Compound; Space group; System; Functional; Remark; Result
GdGaO3; Pnma; interstitial Gd; ML-DFT-HSE06; further charges may be stable; (0/-1) level relative to the valence band maximum 5.35 eV
LaMg2 (110) on cubic CdSe (110); -; -; ML-r2SCAN+rVV10; this method failed a lab check; ideal work of separation 1.69 J/m^2
GaLi5S4; No. 11; -; ML-DFT-r2SCAN; -; low-frequency dielectric constant 12.2
AuCo3; No. 121; -; ML-DFT-r2SCAN; -; B_0 184 GPa
1L BiOCl contacted by Mo (110); -; -; ML-r2SCAN+rVV10 with HSE06 band edges; this method failed a lab check; n-type Schottky barrier height -0.43 eV
ZnKSb; No. 62; -; ML-r2SCAN+rVV10; -; heat of formation -0.44 eV atom⁻¹
AlP–Cd0.125Mg0.875Se heterointerface grown on InAs(001); -; -; ML-HSE06 + spin-orbit coupling; this method failed a lab check; valence band offset ΔE_v (positive if lower in Cd0.125Mg0.875Se) 1.12 eV
amorphous Sb45Ge5Si10Se40; -; -; ML-DFT-HSE06; a learned potential made the glass; predicted energy gap excluding band tails 1.57 eV
Zr3Mn8Ni2; P-3m1; -; ML-DFT-r2SCAN; -; electrical resistivity at 300 K 129 μΩ-cm
PdRh3Ge4; No. 6; -; ML-DFT-r2SCAN; -; modulus of rigidity 70 GPa
Pd3Sn2Co2Mn6; No. 44; -; ML-DFT-r2SCAN; -; heat of formation -0.26 eV atom⁻¹
amorphous Si13Ge3Sb6Te78; -; -; ML-r2SCAN+D3; a learned potential made the glass; E_form 0.06 eV atom⁻¹
CrBa2CsH2Cl6; No. 2; -; ML-DFT-r2SCAN; -; electron effective mass 10.5 m₀
C8H10N8O2; No. 62; -; ML-DFT-r2SCAN; -; r2SCAN electronic dielectric constant 2.86
Ti5Si2Sb2; No. 64; -; ML-r2SCAN+rVV10; -; modulus of rigidity 63 GPa
In4Ni2Lu5; No. 55; -; ML-DFT-r2SCAN; -; heat of formation -0.57 eV atom⁻¹
PuY2Li3S6; No. 173; -; ML-DFT-r2SCAN; -; r2SCAN electronic dielectric constant 5.71
I4mm BaSrTi2O6(100) [perovskite (110)] on P42/mnm TiO2(110); -; -; ML-r2SCAN+rVV10 with HSE06 band edges; -; valence band offset ΔE_v (positive if lower in TiO2) -0.32 eV
ScSbS3; No. 160; evaluated at temperature T = 300 K; ML-r2SCAN+rVV10; -; phonon thermal conductivity of the isotopically pure crystal 3.9 W m⁻¹ K⁻¹
Ni2SbZr2Al5(01-12) surface; No. 156; -; ML-DFT-r2SCAN; -; DFT-r2SCAN CH3 adsorption energy -0.02 eV
AlMg15; No. 187; -; ML-DFT-r2SCAN; -; ħω_p 5.90 eV
hafnium (Hf); No. 194; Ti as a dilute alloying solute; ML-DFT-r2SCAN; -; solution energy relative to the elemental solute 0.21 eV
β-Al0.75Ga1.25O3/β-AlIn0.5Ga0.5O3 on β-Ga2O3(010); -; -; an ML model of a dielectric-dependent hybrid + spin-orbit coupling; this method failed a lab check; valence band offset ΔE_v (positive if lower in β-AlIn0.5Ga0.5O3) 0.07 eV
Al2PdMg; No. 123; -; ML-DFT-r2SCAN; -; predicted band gap 0.00 eV
Hg2CuCa2P3; No. 194; -; ML-DFT-r2SCAN; -; electronic dielectric constant 12.9
PbCO3; Pnma; Bi on Pb's site; ML-r2SCAN with HSE06 band edges; further charges may be stable; (+1/0) level relative to the valence band maximum 3.54 eV
PtK3O2; No. 58; Ba_Pt center; ML-DD-RSH-CAM; further charges may be stable; (+1/0) level relative to the valence band maximum 1.97 eV
Ag6GeO8Te; No. 141; neutral Vac_Ag center, μ_Ag at the Ag-rich limit; ML-DFT-r2SCAN; -; E_f 0.68 eV
amorphous SiO2/HfO2 with an oxide layer of 50% Dy and 50% W; -; -; ML-DFT-r2SCAN; "a learned potential made the glass; this method failed a lab check; the HfO2 is largely crystalline"; V_th shift -0.214 V
palladium sulfite (PdSO3); No. 11; H_i center; ML-DD-RSH-CAM; further charges may be stable; (+1/0) level relative to the valence band maximum 2.16 eV
CoRb2CsCl5; No. 140; -; ML-r2SCAN+U+rVV10; -; valence-band hole effective mass 8.1 m₀
Fe2Ba(10-12) surface; No. 194; -; ML-r2SCAN+rVV10; -; workfunction 2.37 eV